Estimates, from a fitted model

# ML-estimated total thermal conductivity [W/(m K)]; ML-estimated highest phonon frequency [THz]; ML-estimated Vickers hardness [HV]; ML-estimated formation enthalpy [eV/atom]
ZnGeSb₂ = 7.4 7.1 412 -0.08
SrSi₂O₅ = 2.8 34 832 -3.26
lithium aluminum disulfide (Pna2₁, #33) = 10 14 271 -1.51
Fe2CSe = 8 23 632 -0.09
cadmium tin antimonide (CdSnSb₂) = 3.4 5.7 220 -0.05
rubidium strontium cerium chloride (Rb₉SrCe₃Cl₂₀) = 0.70 7.5 85 -2.46
Sb₄Te₄Pd₃Se₂S₆ = 1.3 9.5 117 -0.28
Mg0.97Zn0.03O = 24 15 898 -3.09
iodine trifluoride = 1.1 18 168 -1.33
Hf-Mo-La compound HfMoLa = 8 6.3 269 -0.05
ZnSO = 3.0 21 490 -1.10
Cs₃Bi₁.₉Sb₀.₁Br₉ = 0.23 5.9 55 -1.36
NaScGeTe₃ = 0.8 7.4 166 -0.89
Rh3Se = 9 8.4 351 -0.15
strontium tin sulfide (Sr₅Sn₄S₁₀) = 1.1 8.6 195 -1.51
RbCa₂Sc₅S₂O₁₆ = 2.3 32 708 -3.13
Rb3Bi2I6Br3 = 0.23 5.1 49.0 -1.07
hafnium cobalt arsenide (HfCoAs) = 6.3 8.6 726 -0.85
Cu₀.₅₅Ag₀.₄InS₁.₆Te₀.₄ = 1.2 9.7 207 -0.50
Rb₂GeAs₂ = 1.2 9.1 191 -0.47
strontium lanthanum erbium oxide (Sr₄La₃ErO₁₀) = 1.1 18 610 -3.46
Tl3SbTe3 = 0.34 4.8 68 -0.24
CoPO3 = 4.1 34 722 -2.03
copper silver selenide (Cu₀.₃₆Ag₁.₄₄Se) = 0.29 6.4 55 -0.15